Machine-learning estimates, not calculations

P-3m1 SnSe2(0001) on F-43m GaAs(111)A | ML-r²SCAN+rVV10 | work of separation: 0.8 J/m²
orthorhombic LaOS(110)/tetragonal OsAl2(101) interface | ML-r²SCAN+rVV10 | work of separation: 2.1 J/m²
tetragonal Ba2HfS4(001)/cubic BaTe(100) interface | ML-r²SCAN+rVV10 | work of separation: 0.9 J/m²
hexagonal TaS2(0001)/rhombohedral InSe(0001) interface | ML-r²SCAN+rVV10 (remark: this method failed a lab check: work of separation) | work of separation: 0.3 J/m²
lithiophosphate-structured Li3PO4(110)/CuPd(110) interface | ML-r²SCAN+rVV10 (remark: this method failed a lab check: a work of adhesion's change between two substrates) | work of separation: 0.6 J/m²
tetragonal Pt2Si(112)/tetragonal MgSiAs2(110) interface | ML-r²SCAN+rVV10 (remark: this method failed a lab check: work of separation) | work of separation: 1.9 J/m²
hexagonal PtSb(10-10)/rhombohedral NaN3(01-12) interface | ML-r²SCAN+rVV10 (remark: this method failed a lab check: work of separation) | work of separation: 0.3 J/m²
C2 Ni5Ge3(110) on Fm-3m Ni(100) | ML-r²SCAN+rVV10 | work of separation: 3.8 J/m²
Fm-3m NbC(100) on Fm-3m InTe(100) | ML-r²SCAN+rVV10 | work of separation: 1.1 J/m²
trigonal Ag2F(01-11)/cubic CoSi(110) interface | ML-r²SCAN+rVV10 | work of separation: 1.9 J/m²
orthorhombic Cu3Sn(100)/orthorhombic LaRh(111) interface | ML-r²SCAN+rVV10 | work of separation: 2 J/m²
cubic CaF2(111)/monoclinic Lu2Si2O7(110) interface | ML-r²SCAN+rVV10 | work of separation: 1.3 J/m²
Pm-3m PrHg(110) on I-4 Zr3Te(100) | ML-r²SCAN+rVV10 | work of separation: 2.1 J/m²
hexagonal Cd(10-11)/rhombohedral ScBO3(10-14) interface | ML-r²SCAN+rVV10 (remark: this method failed a lab check: work of separation) | work of separation: 0.5 J/m²
rutile-structured RuO2(110)/Mo(110) interface | ML-r²SCAN+rVV10 (remark: this method has passed no lab check, and failed one on pairs that react) | work of separation: 4 J/m²
P63/mmc SrAgP(0001) on R-3m NiCl2(0001) | ML-r²SCAN+rVV10 | work of separation: 0.5 J/m²